Approximate values from a learned model (not first-principles results).

Calculations on the Al2SiO5 (001) (andalusite structure)–W (110) interface with ML-r²SCAN+rVV10 with HSE06 band edges yield an n-SBH of 3.39 eV.